Estimates for ideal, clean interfaces

[ML-estimated r2SCAN+rVV10] film of Ru2B3(10-11) [P63/mmc] on Mg2Ge(110) [Fm-3m] (remark: this method failed a lab check: work of separation): work of separation = 2.52 J/m²
[ML-estimated r2SCAN+rVV10] P63mc CdS(0001)B on P-3m1 La2O2S(0001): work of separation = 0.78 J/m²
[ML-estimated r2SCAN+rVV10] film of Zr3Al3C5(0001) [P63/mmc] on AgBr(100) [Fm-3m] (remark: this method failed a lab check: work of separation): work of separation = 1.73 J/m²
[ML-estimated r2SCAN+rVV10] film of TiB(001) [Pnma] on Nb2Se(001) [C2/m]: work of separation = 2.38 J/m²
[ML-estimated r2SCAN+rVV10] film of HoRh(110) [Pm-3m] on TaO2(110) [P42/mnm]: work of separation = 2.4 J/m²
[ML-estimated r2SCAN+rVV10] film of Mo(100) [Im-3m] on Cs2TeBr6(111) [Fm-3m] (remark: this method failed a lab check: work of separation): work of separation = 1.42 J/m²
[ML-estimated r2SCAN+rVV10] Pm-3m NbO(100) on Fm-3m Fe3Al(111): work of separation = 3.82 J/m²
[ML-estimated r2SCAN+rVV10] film of Zr2Ni(101) [I4/mcm] on Cd(0001) [P63/mmc]: work of separation = 2.38 J/m²
[ML-estimated r2SCAN+rVV10] Fm-3m TiC(100) on I4/mcm TiSb2(101): work of separation = 1.56 J/m²
[ML-estimated r2SCAN+rVV10] film of LaAlO3(01-12) [R-3c] on Ba4Sb2O(001) [I4/mmm]: work of separation = 2.01 J/m²
[ML-estimated r2SCAN+rVV10] Ta(110)/NbN(001) (rock salt type) (remark: this method has passed no lab check, and failed one on pairs that react): work of separation = 3.29 J/m²
[ML-estimated r2SCAN+rVV10] La(001)/TiO2-ended SrTiO3(001) (cubic perovskite type) (remark: this method failed a lab check: a work of adhesion's change between two substrates): work of separation = 2.6 J/m²
[ML-estimated r2SCAN+rVV10] film of FeAl6(001) [Cmcm] on Ge2Sb2Te5(0001) [P-3m1] (remark: this method failed a lab check: work of separation): work of separation = 0.91 J/m²
[ML-estimated r2SCAN+rVV10] film of TiIr3(111) [Pm-3m] on TlBiTe2(0001) [R-3m] (remark: this method failed a lab check: work of separation): work of separation = 0.88 J/m²
[ML-estimated r2SCAN+rVV10] film of Nb3Sn(111) [Pm-3n] on SrWO4(001) [I41/a] (remark: this method failed a lab check: work of separation): work of separation = 1.5 J/m²
[ML-estimated r2SCAN+rVV10] R-3m B13C2(01-12) on P-3m1 Ag2F(10-10): work of separation = 2.9 J/m²
[ML-estimated r2SCAN+rVV10] film of Sr(10-10) [P63/mmc] on IrO2(110) [P42/mnm]: work of separation = 3.82 J/m²
[ML-estimated r2SCAN+rVV10] film of Rh(111) [Fm-3m] on RuSi(110) [P213] (remark: this method failed a lab check: work of separation): work of separation = 4.46 J/m²
[ML-estimated r2SCAN+rVV10] Fd-3m MgRh2O4(110) on Fd-3m CoCr2O4(110): work of separation = 4 J/m²
[ML-estimated r2SCAN+rVV10] film of SrZrO3(110) [Pm-3m] on CdSiAs2(101) [I-42d]: work of separation = 0.69 J/m²
[ML-estimated r2SCAN+rVV10] Cu3Au(111) on ZrN(110) (rock salt structure) (remark: this method has passed no lab check, and failed one on pairs that react): work of separation = 2.76 J/m²
[ML-estimated r2SCAN+rVV10] film of Zr3Te(110) [I-4] on Li2O(111) [Fm-3m] (remark: this method failed a lab check: work of separation): work of separation = 1.44 J/m²
[ML-estimated r2SCAN+rVV10] film of MoO2(100) [P42/mnm] on LaRhO3(110) [Pnma] (remark: this method failed a lab check: work of separation): work of separation = 1.28 J/m²
[ML-estimated r2SCAN+rVV10] film of Co2B(101) [I4/mcm] on Rb2S(110) [Fm-3m] (remark: this method failed a lab check: work of separation): work of separation = 0.9 J/m²
[ML-estimated r2SCAN+rVV10] film of Sn(100) [I41/amd] on AlInAs2(100) [P-4m2] [zincblende (110)] (remark: this method failed a lab check: work of separation): work of separation = 0.83 J/m²
[ML-estimated r2SCAN+rVV10] film of Co2FeAl(111) [Fm-3m] on Pt2Ge3(100) [Pnma]: work of separation = 3.81 J/m²
[ML-estimated r2SCAN+rVV10] film of CoPt(001) [P4/mmm] on Sr2TiO4(001) [I4/mmm] (remark: this method failed a lab check: work of separation): work of separation = 0.72 J/m²
[ML-estimated r2SCAN+rVV10] Fm-3m TaN(100) on Cmce Ba2PdF6(100) (remark: this method failed a lab check: work of separation): work of separation = 1.64 J/m²
[ML-estimated r2SCAN+rVV10] film of AuSn(0001) [P63/mmc] on NbN(100) [Fm-3m]: work of separation = 1.4 J/m²
[ML-estimated r2SCAN+rVV10] film of ScGe(111) [Cmcm] on V2AlC(10-10) [P63/mmc]: work of separation = 1.83 J/m²
[ML-estimated r2SCAN+rVV10] Pm-3m TmAu(111) on P6/mmm YCu5(0001): work of separation = 2.97 J/m²
[ML-estimated r2SCAN+rVV10] film of Mg2PN3(100) [Cmc21] on BaSb2O6(11-20) [P-31m]: work of separation = 1.49 J/m²